Estimates, from a fitted model

# ML-estimated bandgap [electronvolts]; ML-estimated enthalpy of formation [eV/atom]
C14.72Pb1.28H22Br6F2N2Sn: 2.27, -0.26
Zn6S5F2: 2.89, -1.32
Rb2Sr3(V2O7)2: 3.06, -2.76
LuKHgSe3 (Cmcm): 2.33, -1.33
Ca0.62Pb0.38F2: 6.67, -3.49
Ba2GaO6Sb: 2.98, -2.55
Ca2Ni0.2Zn0.8TeO6: 4.09, -2.32
Cu0.126Ag0.294Bi2Se3: 0.64, -0.31
NaScNb5NO13: 2.68, -2.84
La2CeCuTeO3: 1.40, -2.87
CaV2F11.4Br0.6: 2.69, -2.93
ZrInAgS4: 1.61, -1.07
GaSe0.56Te0.44: 1.73, -0.70
Tl1.95Na0.05SnAs2Se6: 1.15, -0.30
C0.92Cl0.08: 1.87, 0.05
Ba3Ta2S9 (P21/c): 2.05, -1.67
Nb6AgRhO17: 2.11, -2.51
CsNdGa4Se8 (Fddd): 2.42, -1.13
CsPbBr2.9Cl0.1: 2.38, -1.43
Na4Ge(PSe3)4: 2.12, -0.58
CuCl1.2F0.8: 2.59, -1.14
Pr2.82Sm0.18WI3O6: 2.58, -2.74
Cu2SiS2.4Se0.6: 2.45, -0.52
Cs12Sn3PbCl20: 3.57, -1.90